## a-Hf2Ta2O9 on a gallium arsenide substrate
ML-r2SCAN with hybrid band edges results
remark: a learned potential made the glass; this method failed a lab check
conduction-band offset ΔEc (Hf2Ta2O9 relative to GaAs): 1.54 eV

## a-Zr0.6Ti0.4S1.22N0.52 on a 4H-SiC substrate
ML-r2SCAN with hybrid band edges results
remark: a learned potential made the glass; this method failed a lab check
conduction-band offset ΔEc (Zr0.6Ti0.4S1.22N0.52 relative to 4H-SiC): -0.27 eV

## a-Pr2O3 on a gallium antimonide substrate
ML-r2SCAN with hybrid band edges results
remark: a learned potential made the glass; this method failed a lab check; 4f levels left out
conduction-band offset ΔEc (Pr2O3 relative to GaSb): 2.01 eV

## a-Ti0.6Tb0.4O1.8 on a gallium phosphide substrate
ML-r2SCAN with hybrid band edges results
remark: a learned potential made the glass; this method failed a lab check; 4f levels left out
conduction-band offset ΔEc (Ti0.6Tb0.4O1.8 relative to GaP): 0.54 eV